Machine-learning estimates for materials that may not exist (not calculations)

Formula & Method & Remark & Result \\
\hline
amorphous Y63Al37 oxide & ML-r²SCAN+rVV10 & a learned potential made the glass & mass per unit volume 4.51 g/cm3 \\
cubic Au(111)/cubic InP(111)B & ML-r²SCAN+rVV10 with HSE06 band edges & this method failed a lab check & Schottky barrier height for electrons 0.57 eV \\